According to ML-HSE06 with spin-orbit coupling, the magnesium mercury oxide MgHgO2 (R-3m, #166) has an estimated energy band gap of 3.15 eV.